Surrogate-model predictions

{"formula": "silicon", "case": "As_Si with a neighbouring V_Si, q = +1", "xc": "estimated r2SCAN", "diffusion barrier [eV]": 1.13}